Machine-learning estimates, not calculations

| Crystal | Functional | Remark | Result |
|---|---|---|---|
| Cr(110) on a cubic perovskite-type KTaO3(110) substrate | ML-r²SCAN+rVV10 | this method failed a lab check: a work of adhesion's change between two substrates | ideal work of separation (W_sep) 1.89 J/m² |
| Li(110) on MgF2(110) (rutile structure) | ML-r²SCAN+rVV10 | this method failed a lab check: a work of adhesion's change between two substrates | ideal work of separation (W_sep) 0.81 J/m² |
| cubic CoGa(110) on a cubic YP(100) substrate | ML-r²SCAN+rVV10 | - | separation work 1.69 J/m² |
| hexagonal NbN(10-10) on a monoclinic ZnWO4(111) substrate | ML-r²SCAN+rVV10 | this method failed a lab check: work of separation | separation work 0.63 J/m² |
| cubic ScPt3(110) on a cubic PbF2(110) substrate | ML-r²SCAN+rVV10 | this method failed a lab check: work of separation | separation work 1.74 J/m² |
| monoclinic Cu2SiSe3(010) on a rhombohedral TiNb3O6(10-11) substrate | ML-r²SCAN+rVV10 | - | separation work 1.23 J/m² |
| Pmmn Cu3Ge(001) on P63/mmc Mo2GaC(0001) | ML-r²SCAN+rVV10 | - | separation work 4.06 J/m² |
| orthorhombic SrNbO3(100) on a cubic Mg2GeO4(110) substrate | ML-r²SCAN+rVV10 | this method failed a lab check: work of separation | separation work 3.09 J/m² |